Values estimated by a neural network:

| Crystal | Symmetry | Theory | Adsorption energy of N by RPBE [eV] |
|---|---|---|---|
| Ca6Eu2Zn27Ga9Rh12(001) surface | P4mm | ML-RPBE | -0.1 |